# Approximate values from a learned model for possibly hypothetical materials (not calculations)

1. AuMg3Co (No. 11): ML-r²SCAN elastic shear modulus 32 GPa
2. chalcopyrite-type CuPN2, In substitutional on Cu (InCu): ML-r2SCAN with HSE06 band edges (remark: further charges may be stable) charge-state transition level (0/1+) referenced to the VBM 2.4 eV
3. La3Sb2O (No. 70): ML-r2SCAN+rVV10 predicted energy band gap 0.0 eV
4. Cs6V2Cd2GeSe11 (No. 2): ML-r²SCAN mean κ_lat at 300 K with no phonon–isotope scattering (r2SCAN phonon BTE) 0.27 W/mK
5. Al2TiTe5 (No. 156): ML-r2SCAN+rVV10 predicted energy band gap 0.0 eV
6. body-centered cubic Sr, dilute Al solute: ML-r²SCAN solution energy relative to the elemental solute 0.3 eV
7. Nb (110)–YAlO3 (010) (orthorhombic perovskite type) interface: ML-r2SCAN+rVV10 with HSE06 band edges electron barrier height 3.4 eV
8. ZnGeAsP (No. 24), Li substitutional on Zn (LiZn), in the growth regime where the defect forms most readily: ML-r2SCAN with HSE06 band edges (remark: further charges may be stable) formation energy with the Fermi level at midgap 0.2 eV